{"formula": "(001)-oriented GaScSiO5 surface", "sg": "C2/m, monoclinic", "xc": "an ML model of the study of adsorption in HSE06 (starting from r2SCAN's structures)", "HSE06-calculated hydrogen adsorption energy ΔE_H [eV]": 0.78}